Machine-learning estimates, not calculations

Within ML-estimated r²SCAN+rVV10, a CuAu(001)/Ru₅Si₃(010) junction is found to have a work of separation of 3.52 J/m^2.

Within ML-estimated r²SCAN+rVV10, P4/mbm Hf3Si2(110) on Im-3m W(110) is found to have a work of separation of 5.3 J/m^2.